Surrogate-model predictions

At the ML-estimated hybrid DFT (HSE06) level, the V(Hf)–Ag(Hf) center in o-hafnium oxide (Pca2₁) shows a binding energy Eb for (Ag(Hf)–V(Hf))′′′ from Ag(Hf)′′ + V(Hf)′ (positive if bound) of 0.9 eV.